Machine-learning estimates, not calculations

formula; functional; work of separation [J m-2]
Fm-3m Co(110) on Pm-3m SrTl(110); surrogate r²SCAN+rVV10; 2.21